| Crystal | Space group | System | Functional | Remark | Result |
|---|---|---|---|---|---|
| YNaO$_2$ | R$\bar{3}$m | (0001) face | ML-DFT-r2SCAN | - | ionization potential (IP) 2.86 eV |
| amorphous C88La12 oxide | - | - | ML-r²SCAN with HSE06's shift | a learned potential made the glass; this method failed a lab check | predicted Tauc bandgap E$_g$ 5.95 eV |
| SrSiO$_3$ | Amm2 | V$_{\mathrm{Sr}}$[0] defect, Sr-rich regime | ML-DFT-r2SCAN | - | formation energy 11.09 eV |
| C$_4$H$_8$Cl$_4$NOP | P2$_1$/c | - | ML-DFT-r2SCAN | - | shear modulus of elasticity 4.32 GPa |
| Ta$_2$B(001)/Ba$_3$In$_2$O$_6$(001) interface | - | - | ML-r²SCAN+rVV10 | this method failed a lab check | work of separation W$_{sep}$ 2.16 J/m² |
| amorphous B57Si43 at 2.172 g/cm³ | - | - | ML-DFT-r2SCAN | a learned potential made the glass | static relative permittivity ε$_r$ 18.8 |
| C$_{27}$H$_{20}$Br$_2$O$_3$ | P1 | - | ML-r²SCAN and HSE06 | - | static dielectric constant ε$_0$ 3.69 |
| Cd(0001) on MgO(001) (rock salt structure) | - | - | ML-r²SCAN+rVV10 with HSE06 band edges | - | n-type Schottky barrier height 3.58 eV |
| GdEuLiS$_3$ | C2/m | (40$\bar{1}$) face | ML-r²SCAN+rVV10 | - | WF 2.99 eV |
| NaTl3S2 | Pmc21 | - | ML-r²SCAN+rVV10 | - | mean linear CTE at 300 K 24.5 10⁻⁶/K |
| Mg(10$\bar{1}$0)/RuO$_2$(101) interface, coincidence cell 3 | - | - | ML-r²SCAN+rVV10 | this method failed a lab check | work of separation W$_{sep}$ 3.06 J/m² |
| AlSi$_7$Ru$_8$ | P31m | (2$\bar{1}$$\bar{1}$3) face | ML-DFT-r2SCAN | - | specific surface energy 2.17 J/m² |
| AlGaN$_2$(000$\bar{1}$) contacted by Ta | - | - | ML-r²SCAN with HSE06 band edges | this method failed a lab check | n-type Schottky barrier height 1.51 eV |
| Na(110)–SrMoO$_4$(001) interface | - | - | ML-r²SCAN+rVV10 with HSE06 band edges | - | n-type Schottky barrier height 0.31 eV |
| Zn$_2$IrSr | R$\bar{3}$m | - | ML-DFT-r2SCAN | - | predicted E$_g$ 0.00 eV |
| Na<sub>3</sub>CoH<sub>6</sub> | Pnma | at 300 K | ML-DFT-r2SCAN | - | κ$_L$ (isotopically pure) 3.4 W/m·K |
| ReZr/HfO$_2$ gate stack, interfacial oxygen 7 nm⁻² | - | - | ML-DFT-r2SCAN | a learned potential made the glass; this method failed a lab check | effective work function 3.66 eV |
| LaAgSe$_2$ | P$\bar{3}$m1 | (0001) face | ML-r²SCAN+rVV10 | - | ionization potential (IP) 5.37 eV |
| interface of InAs$_{0.5}$P$_{0.5}$ with ZnS$_{0.5625}$Se$_{0.1875}$Te$_{0.25}$ grown on InP(001) | - | - | ML-HSE06 with spin–orbit coupling | this method failed a lab check | conduction-band edge of ZnS$_{0.5625}$Se$_{0.1875}$Te$_{0.25}$ above that of InAs$_{0.5}$P$_{0.5}$ 0.64 eV |
| TcNbGe | P$\bar{6}$2m | - | ML-DFT-r2SCAN | - | formation energy from the elements -0.42 eV atom⁻¹ |
| Mo$_2$NbCsGe$_6$N$_{12}$ | P$\bar{1}$ | temperature: 300 | ML-DFT-r2SCAN | - | r2SCAN-BTE orientationally averaged lattice thermal conductivity at 300 K in the isotopically pure limit 25.1 W/m·K |
| ScCuSrSe$_2$S | Cmcm | (132) face | ML-DFT-r2SCAN | - | ionization potential (IP) 4.43 eV |
| InSc$_2$P | Cmcm | (101) face | ML-DFT-r2SCAN | - | WF 3.93 eV |
| ZnNdGe$_5$ | P4/mmm | interchange of one Ge atom and one Zn atom, charge: 0 | ML-DFT-r2SCAN | - | site-exchange energy for two neighboring atoms 0.29 eV |